BaFe2AmO5 (P4/mmm, #123) | ML-r2SCAN+U | ω_p: 1.20 eV
As4MoS2 (R-3m, #166) | ML-r2SCAN+rVV10 | ω_p: 1.52 eV
Y2CoRhGa (Imm2, #44) | ML-r²SCAN | ω_p: 3.06 eV
Ca2Ir5GeB2 (P4/mbm, #127) | ML-r²SCAN | ω_p: 3.32 eV
Y2Pt2Sn (Immm, #71) | ML-r²SCAN | ω_p: 3.93 eV
Nd2CoC (Immm, #71) | ML-r²SCAN | ω_p: 2.78 eV
Ni5Si (Cm, #8) | ML-r²SCAN | ω_p: 4.08 eV
Y2InGa9 (P4/mmm, #123) | ML-r²SCAN | ω_p: 6.02 eV
ScMn4Ni2As4 (Amm2, #38) | ML-r²SCAN | ω_p: 1.70 eV
Mg9MnGaBi6 (C2) | ML-r2SCAN+rVV10 | ω_p: 1.71 eV
Bi5PTe5 (C2/m, #12) | ML-r2SCAN+rVV10 | ω_p: 3.84 eV
Ca2Y2AlVSi2 (P-6, #174) | ML-r²SCAN | ω_p: 1.55 eV
Pd5Ag2Sb2 (C2/m, #12) | ML-r²SCAN | ω_p: 4.72 eV
BaPdZnGa (R3m, #160) | ML-r²SCAN | ω_p: 4.67 eV
CrAu14In (Amm2) | ML-r²SCAN | ω_p: 5.53 eV
TcAu2Tl5 (P321, #150) | ML-r²SCAN | ω_p: 2.86 eV
Sc8Zn6Co6Ir4Pt3 (Pmm2) | ML-r²SCAN | ω_p: 2.46 eV
ScTi3Pd12 (Im-3m, #229) | ML-r²SCAN | ω_p: 2.74 eV
Rb3Cu2PdCl9 (P-3m1, #164) | ML-r2SCAN, from the Fermi surface | direction-averaged plasma frequency: 1.72 eV
SrAg3MoP4 (I4/mmm) | ML-r²SCAN | ω_p: 2.97 eV
Ba8RhNi2As (P2/m, #10) | ML-r²SCAN | ω_p: 1.53 eV
Sr3CuAu3 (C2/m) | ML-r²SCAN | ω_p: 3.18 eV
Ac2IrIn (F-43m, #216) | ML-r²SCAN | ω_p: 3.26 eV
MgSnO2 (Cmmm, #65) | ML-r²SCAN | ω_p: 4.49 eV
Ba7LaAg3Au21 (C2/m, #12) | ML-r²SCAN | ω_p: 2.98 eV
ZnIn3Cu8Ag12 (R32, #155) | ML-r2SCAN, from the Fermi surface | direction-averaged plasma frequency: 7.11 eV
TiCoNiGa (F-43m) | ML-r²SCAN | ω_p: 2.46 eV
BeMo2Cr (F-43m) | ML-r²SCAN | ω_p: 3.23 eV
Sc3PtO (Pmmn) | ML-r²SCAN | ω_p: 2.64 eV
SrAg3Ga (Fmm2) | ML-r²SCAN | ω_p: 4.36 eV
Sr8CuZn2 (C2/m, #12) | ML-r²SCAN | ω_p: 1.99 eV
ScAl2 (P6/mmm, #191) | ML-r²SCAN | ω_p: 5.08 eV